{"compound": "ordered Ba0.25Ca0.75TiO3", "space_group": "No. 4", "system": "H interstitial", "method": "an ML model of the study of a defect (r2SCAN, against HSE06's band edges)", "remark": "further charges may be stable", "mid-gap defect formation energy in the most favourable chemical-potential limit [eV]": 0.04}
{"compound": "AgMgAlS3", "space_group": "Cc", "system": "As on S's site", "method": "an ML model of the study of a defect (r2SCAN+rVV10, against HSE06's band edges, with one trapped carrier's self-interaction removed)", "remark": "further charges may be stable", "mid-gap defect formation energy in the most favourable chemical-potential limit [eV]": 1.37}
{"compound": "MgCdTe2", "space_group": "R3m", "system": "interstitial H", "method": "an ML model of the study of a defect (r2SCAN, against HSE06's band edges)", "remark": "further charges may be stable", "mid-gap defect formation energy in the most favourable chemical-potential limit [eV]": 2.02}
{"compound": "GaZnPS", "space_group": "No. 160", "system": "P-on-S antisite", "method": "an ML model of the study of a defect (r2SCAN, against HSE06's band edges, with one trapped carrier's self-interaction removed)", "remark": "further charges may be stable", "mid-gap defect formation energy in the most favourable chemical-potential limit [eV]": -0.17}
{"compound": "ordered Mg0.5Zn0.5Te", "space_group": "No. 115", "system": "N-on-Te substitution", "method": "an ML model of the study of a defect (r2SCAN+rVV10, against HSE06's band edges)", "remark": "further charges may be stable", "mid-gap defect formation energy in the most favourable chemical-potential limit [eV]": 1.48}
{"compound": "Cd3RbAs3", "space_group": "No. 62", "system": "Mo-on-As substitution, at the allowed chemical potentials that minimize its formation energy", "method": "ML-r2SCAN+rVV10 with HSE06 band edges", "remark": "further charges may be stable", "formation energy (EF = Eg/2) [eV]": 3.66}
{"compound": "ordered Ga0.75Al0.25N", "space_group": "No. 215", "system": "Ga-on-Al antisite, at the allowed chemical potentials that minimize its formation energy", "method": "ML-r2SCAN with HSE06 band edges", "remark": "further charges may be stable", "formation energy (EF = Eg/2) [eV]": -0.03}
{"compound": "NbCu3Te4", "space_group": "No. 215", "system": "Zr-on-Nb substitution, at the allowed chemical potentials that minimize its formation energy", "method": "ML-r2SCAN+rVV10 with HSE06 band edges", "remark": "further charges may be stable", "formation energy (EF = Eg/2) [eV]": 0.11}
{"compound": "ZrInAuS3", "space_group": "No. 63", "system": "missing In atom, at the allowed chemical potentials that minimize its formation energy", "method": "ML-r2SCAN with HSE06 band edges", "remark": "further charges may be stable", "formation energy (EF = Eg/2) [eV]": 0.10}
{"compound": "Cd2Be2MgTe5", "space_group": "No. 164", "system": "Te-on-Mg antisite, at the allowed chemical potentials that minimize its formation energy", "method": "ML-r2SCAN+rVV10 with HSE06 band edges", "remark": "further charges may be stable", "formation energy (EF = Eg/2) [eV]": 1.19}
{"compound": "SrSiO3", "space_group": "No. 15", "system": "N-on-O substitution, at the allowed chemical potentials that minimize its formation energy", "method": "ML-r2SCAN with HSE06 band edges", "remark": "further charges may be stable", "formation energy (EF = Eg/2) [eV]": 1.48}
{"compound": "ordered Mg0.4Cd0.6Se", "space_group": "No. 119", "system": "Li-on-Cd substitution, at the allowed chemical potentials that minimize its formation energy", "method": "ML-r2SCAN+rVV10 with HSE06 band edges", "remark": "further charges may be stable", "formation energy (EF = Eg/2) [eV]": 0.35}